Properties predicted by machine learning (not calculations).

crystal  space group  system  theory  remark  result
ZnCu₂SiTe₂S₂(100)  Fmm2, #42  -  ML-r2SCAN  -  surface energy per unit area 0.37 J/m²
Pd(001) on MgTiO3(0001) (ilmenite structure)  -  -  ML-r2SCAN+rVV10 with HSE06 band edges  -  Schottky barrier Φn 2.52 eV
P-1 In4Sn3O12(01-1) on P4/nmm CaHBr(001)  -  -  ML-r2SCAN+rVV10 with HSE06 band edges  -  VBO (In₄Sn₃O₁₂ − CaHBr) -0.76 eV
Bi4GeSe7  P-3m1  (0001) surface  an ML model of the study of adsorption in HSE06 (starting from r2SCAN+D4's structures)  -  energy of adsorption of CO from the Heyd–Scuseria–Ernzerhof (HSE06) functional -0.15 eV
Pa₂BaO₆  P2₁2₁2₁, #19  neutral Pa monovacancy (VPa), Pa-rich  ML-r2SCAN  -  energy of formation 15.39 eV
Ca/ZnTe(001) metal-semiconductor junction  -  -  ML-r2SCAN  -  interfacial energy -3.83 J/m²
amorphous Zr65Al19Hf16 oxide  -  -  ML-r2SCAN  a learned potential made the glass  static dielectric constant 20.5
LaGa₀.₇₅Sc₀.₂₅O₃/Ba₀.₅Pb₀.₅SnO₃ heterojunction, strained to La₀.₅Bi₀.₅Al₀.₅Sc₀.₅O₃ (001)  -  -  an ML model of a dielectric-dependent hybrid with spin–orbit coupling  this method failed a lab check  CBO (Ba₀.₅Pb₀.₅SnO₃ − LaGa₀.₇₅Sc₀.₂₅O₃) -3.14 eV
YPd₃/diamond(001) metal-semiconductor junction  -  -  ML-r2SCAN  -  interfacial energy 4.28 J/m²
Zr6Co2GePb3  P-6m2  -  ML-r2SCAN  -  formation energy per atom -0.39 eV atom⁻¹
Ca₅TiSn₄B₁₀O₃₀  P1̄, #2  -  ML-r2SCAN  -  bulk modulus B 127 GPa
amorphous SiO2/HfO2 with an oxide layer of 50% Mg and 50% Tl, at 3.6×10¹⁴ cations/cm²  -  -  ML-r2SCAN  a learned potential made the glass; this method failed a lab check; the HfO2 is largely crystalline  ΔVT -0.831 V
HfY₂S₅  Pnma, #62  -  ML-r2SCAN+rVV10  -  formation energy per atom -2.21 eV atom⁻¹
Ti₁₅AuCa₁₆S₄₈  P1, #1  -  ML-r2SCANh  -  estimated bandgap energy 0.84 eV
P4/mmm NbRu(101) on Pnma SnSe(100)  -  -  ML-r2SCAN+rVV10 with HSE06 band edges  this method failed a lab check  Schottky barrier Φn 0.12 eV
IrMnTiZr  F4̄3m, #216  -  ML-r2SCAN  -  plasma frequency 2.83 eV
Ag(001)/zinc blende-structured SiC(110) interface  -  -  ML-r2SCAN+rVV10  this method failed a lab check  separation work 1.84 J/m²
Pt₃Ba₈S₅  C2, #5  -  ML-r2SCAN+rVV10  -  hole mass 1.79 m_0
InBiBa₂Se₅  Cmc2₁, #36  F-on-Se substitution (FSe)  ML-DD-RSH-CAM  further charges may be stable  ε(0/-) − Ev 1.93 eV
ScPS₄ bilayer  -  -  ML-r2SCAN+rVV10  this method failed a lab check  work of adhesion (Wad) 0.229 J/m²
PtHgCuO₄(212̄)  P2₁, #4  -  an ML model of the study of adsorption in HSE06 (starting from r2SCAN's structures)  -  energy of adsorption of OH from the Heyd–Scuseria–Ernzerhof (HSE06) functional 0.65 eV
Y₂Ba₂CsAsTe₄(010)  C2/m, #12  -  ML-r2SCAN  -  valence band maximum below the vacuum level 3.98 eV
AlSc₃S₂O₄  P2₁, #4  -  ML-HSE06  -  estimated bandgap energy 3.45 eV
AlLiCl₄  C2/m, #12  -  ML-r2SCAN+rVV10  -  formation energy per atom -1.92 eV atom⁻¹